Estimated by a model fitted to DFT

formula  symmetry  case  theory  pair binding energy (Ag_Hf(0) + v_Hf(0) → Ag_Hf–v_Hf(0)) [eV]
HfO2  Pca21  empty Hf lattice site in the first coordination shell of a single Ag atom replacing Hf  surrogate HSE06  1.24